This document contains no calculations or measurements, only machine-learned estimates of what each named method would give. Some random noise has been added.

Note that the surrogate HSE06 pair dissociation energy (energy needed to split the neutral pair into isolated neutral defects) for a pair of adjacent defects in 1L WSe$_{2}$ comprising an adsorbed Cu atom and an extra Pt atom on the monolayer is 1.16 eV.
For the (C(Ge)–Zr(Ge)) defect complex in diamond-cubic germanium (Fd-3m, no. 227), the E_bind for neutral pair from neutral constituents (positive = bound) at the surrogate HSE06 level of theory is 1.4 eV.
In the case of the Sb$_\text{Ge}$–H$_\text{i}$ complex in zinc-blende Si$_{0.5}$Ge$_{0.5}$ (F$\bar{4}$3m, ordered alloy), the binding energy (positive if they attract) (between neutral defects) from surrogate HSE06 is 0.6 eV.
Surrogate r2SCAN interfacial work of separation (both surfaces relaxed, impurity retained by the one that binds it more strongly) for Cu(001) on polar orthorhombic hafnia-structured HfO$_{2}$(110) with B at a dose of 9.6e14 cm^-2 where the two meet (remark: not checked against measurements): 1.3 J/m2.
Q: What is the surrogate HSE06 pair binding energy (energy cost of separating the pair) for neutral pair from neutral constituents for Re on Si's site next to interstitial Fe in zinc-blende SiGe (F-43m, an ordered alloy)? A: 2.35 eV.
